compound & functional & remark & hole barrier from the first layer into the second [eV] \\
\hline
AlSb/In0.9375Al0.0625As on InP(001) & ML-HSE06 with spin–orbit coupling & this method failed a lab check & 0.38 \\